Estimated by a model fitted to DFT

We ran ML-predicted r2SCAN+rVV10 on I4/mmm Pt2Si(101) on an I4_1md NbAs(001) substrate and found that its work of separation is 3.99 J/m².